Learned estimates of DFT results for real and hypothetical materials.

At the ML-r2SCAN meta-GGA level, Sc₅RhAl₄ (space group Cccm) shows a r2SCAN plasma frequency of 2.8 eV.
According to ML-r2SCAN+rVV10, YSn₃Te₂Se₉ (space group P6₃mc) has a plasma frequency ωp of 1.4 eV.
At the ML-r2SCAN meta-GGA level, Nb₄CoGe (space group P1) shows a r2SCAN plasma frequency of 1.9 eV.
At the ML-r2SCAN meta-GGA level, LaNi₅ (space group P6/mmm) shows a plasma frequency ωp of 3.9 eV.
According to ML-r2SCAN meta-GGA, SrGe2 (space group Cc) has a r2SCAN plasma frequency of 0.8 eV.
According to ML-r2SCAN meta-GGA, Y₆Ag₅Pt (space group Cmmm) has a plasma frequency ωp of 4.2 eV.
According to ML-r2SCAN meta-GGA, Ca2Rh3IrSn4 (space group P-4m2) has a plasma frequency ωp of 3.8 eV.
According to ML-r2SCAN meta-GGA, Ba₂Nb₄O₇ (space group I4/mmm) has a plasma frequency ωp of 2.8 eV.
According to ML-r2SCAN meta-GGA, Au₈ZnGe₂ (space group C2/m) has a plasma frequency ωp of 5.3 eV.
At the ML-r2SCAN meta-GGA level, Ba₅Ga₂ (space group C2/c) shows a plasma frequency ωp of 0.9 eV.
At the ML-r2SCAN meta-GGA level, Sc₄Ni₂CoCu (space group Pmm2) shows a plasma frequency ωp of 3.4 eV.
At the ML-r2SCAN meta-GGA level, LaZrIn₆ (space group P4/mmm) shows a plasma frequency ωp of 4.9 eV.
At the ML-r2SCAN meta-GGA level, NdPdCu (space group P6₃/mmc) shows a plasma frequency ωp of 4.6 eV.
According to ML-r2SCAN+rVV10, Sr₄AlP (space group Cmcm) has a plasma frequency ωp of 1.4 eV.
According to ML-r2SCAN meta-GGA, Mg2Ag2Pd3Pt2 (space group Cmm2) has a plasma frequency ωp of 5.0 eV.
According to ML-r2SCAN meta-GGA, Pd₄AuSn (space group C2/m) has a plasma frequency ωp of 6.0 eV.
At the ML-r2SCAN meta-GGA level, Hf₂TaSiTe₂ (space group Pccm) shows a r2SCAN plasma frequency of 3.4 eV.
According to ML-r2SCAN meta-GGA, YMo₂Si₂C (space group P2₁2₁2₁) has a plasma frequency ωp of 2.4 eV.
According to ML-r2SCAN meta-GGA, Pt₂Zn (space group Imma) has a plasma frequency ωp of 5.5 eV.
At the ML-r2SCAN meta-GGA level, LaScSi₄ (space group Pbam) shows a plasma frequency ωp of 3.1 eV.
According to ML-r2SCAN+rVV10, Tl3Bi4O14 (space group I4mm) has a plasma frequency ωp of 1.8 eV.
At the ML-r2SCAN meta-GGA level, Ce₃Zn₁₃Pd₂Pt₆ (space group Immm) shows a plasma frequency ωp of 3.1 eV.
According to ML-r2SCAN+rVV10, Ca₂YZn₂Ga₂ (space group R-3m) has a plasma frequency ωp of 3.1 eV.
At the ML-r2SCAN meta-GGA level, LiMn2Pd3 (space group P4/mmm) shows a plasma frequency ωp of 3.5 eV.